However they are worded, all statements below give machine-learned estimates of the named method's results, not calculations or measurements. Some random noise has been added.

The binding energy (energy released when two neutral defects form a neutral pair) that ML-HSE06 assigns to one Ta atom in an interstitial position directly beside substitutional As on the O site in Si2N2O is about 4.84 eV.
Q: What is the ML-HSE06 binding energy (neutral pair relative to its separate neutral parts, positive if bound) for zinc-blende ZnS with a single Zr interstitial sitting right next to Sb at a site normally held by S? A: about 3.48 eV.
The entry for a single W interstitial trapped by a vacant site bordered by one Ga in substitutional positions in germanium (remark: all defects neutral) records the ML-HSE06 binding energy of the added interstitial as 2.9 eV.
Property: neutral complex binding energy; system: an interstitial N atom and the N-on-O substitution side by side in InGaZnO4; ML-HSE06 value: about 2.89 eV.
The ML-r2SCAN relaxed work of separation (cost per unit area of detaching the film, with the impurity on the more favourable face) for NiSi(011) (MnP structure) covered first with N at 1 monolayer coverage and then with Pb(001) (remark: not checked against measurements) is 0.7 J/m2.
As for a defect pair in Ge (Fd-3m) with interstitial Na next to a substitutional Hf atom (remark: all defects neutral), the defect-pair binding energy with ML-HSE06 comes out at 0.6 eV.
Property: interface segregation energy (lowest-energy interface site minus semiconductor bulk site); system: substitutional S where TiSi2 (C54) meets Ge(001) (remark: an idealized interface); ML-r2SCAN value: -2.59 eV.
With the ML-HSE06 functional, the pairwise binding energy for the nearest-neighbour pair of a single Pd interstitial and substitutional Na on the Si site in silicon (remark: all defects neutral) works out to 2.41 eV.
With ML-r2SCAN, the relaxed separation work (lower of the values for leaving the impurity on the film or on the substrate) for NiAl(110) in contact with YF3(010) (β-YF3 structure) across an interface containing 3.6e14 atoms/cm² of O (remark: not checked against measurements) is 0.37 J/m2.
The value we adopt for the ML-r2SCAN+rVV10 relaxed work of separation of RuAl(110) bonded to MoB2(10-14) (rhombohedral MoB2 structure) with B at a dose of 1.3e15 cm^-2 in between (remark: this method has passed no lab check, and failed one on pairs that react) is 3.6 J/m2.
The binding energy obtained with ML-HSE06 for the nearest-neighbour pair of Cl substituting for O and the Se-on-O substitution in In2O3 (Ia-3) (remark: all defects neutral) is 0.15 eV.
As for an interface holding 4.4 atoms/nm² of F between Pd(001) and fluorite-type PbF2(111) (remark: this method failed a lab check: a work of adhesion's change between two substrates), the relaxed work of separation with ML-r2SCAN+rVV10 comes out at 0.92 J/m2.
The ML-r2SCAN+rVV10 relaxed separation work (lower of the values for leaving the impurity on the film or on the substrate) for In(101) on TaN(110) (rock salt structure) with Al at a dose of 2.8e14 cm^-2 between them (remark: this method has passed no lab check, and failed one on pairs that react) is 2.1 J/m².
ML-r2SCAN dopant segregation energy for amorphous Ho0.7Si0.3O1.41N0.16 on Ge(001) with the P-on-Ge substitution at the interface (remark: an idealized interface; a learned potential made the glass): -1.68 eV.
Modelling the defect in Si (Fd-3m) made by adding the F interstitial to the TeV complex with ML-HSE06, one finds that the capture energy (drop in energy on adding one neutral interstitial to the neutral cluster) is about 3.0 eV.
